Surrogate-model predictions

Q: What does estimated HSE06 give for a complex of substitutional Ti on the Al sublattice and an extra, interstitial Cu atom in alpha-Al2O3 (R-3c) (remark: shallow levels aren't counted)?
A: The transition level above valence band (0/-2) is 7.6 eV.